Predictions of a model fitted to DFT for materials that may not exist (not calculations).

Calculations on CsTlSc2S4 (P-6m2, #187) with ML-r²SCAN+rVV10 yield a vibrational free energy (100 K) of 26.0 meV/atom. Calculations on V2Ru (P-3m1, #164) with ML-DFT (r2SCAN) yield a cohesive energy of 5.58 eV/atom.